ML estimates (not first-principles results).

Calculations on Tl3TbPu2Se6 (space group C2/m) with ML-r2SCAN+rVV10 (remark: 4f levels left out) yield a predicted bandgap of 0.73 eV.

With ML-r2SCAN, we obtain for the (100) surface of Ca8PdIn2 (space group C2/m) a workfunction of 2.64 eV.

With ML-r2SCAN, we obtain for a neutral N vacancy defect in Pt15O8N14 (space group P1) (at the N-rich extreme) an E_form of 0.41 eV.

Calculations on the H-terminated diamond(110)/AuGa2 interface with ML-r2SCAN with HSE06 band edges (remark: this method failed a lab check) yield a Schottky barrier Φn of 4.91 eV.

Calculations on BaCaSiO3(CN2) (space group R3c) with ML-PBE0 yield a predicted bandgap of 6.12 eV.

Calculations on SrCa2Au3 (space group Cmmm) with ML-r2SCAN yield a shear elastic modulus of 21.1 GPa.

Calculations on ZrN (100) (space group Fm-3m) with ML-r2SCAN yield a r²SCAN ΔE_ads(Cl) of -2.47 eV.

With ML-r2SCAN+rVV10, we obtain for Ge33Sb31Te36 glass (remark: a learned potential made the glass) a density ρ of 5.73 g/cm^3.

Calculations on AcCl3(10-10) [P6_3/m] covered by PrB6(111) [Pm-3m] with ML-r2SCAN+rVV10 with HSE06 band edges (remark: this method failed a lab check; 4f levels left out) yield a Schottky barrier Φn of 1.87 eV.

Calculations on Ti3Zr2Bi3 (0001) (space group P6_3/mcm) with ML-RPBE yield an Ead of H using RPBE of -1.03 eV.

With ML-DD-RSH-CAM with spin-orbit coupling, we obtain for Si2PNCl2 (space group P3) a predicted bandgap of 5.46 eV.

With ML-r2SCAN, we obtain for a Zr3Y gate on amorphous HfO2, interfacial oxygen 4.5 nm⁻² (remark: a learned potential made the glass; this method failed a lab check) an effective metal work function of 3.40 eV.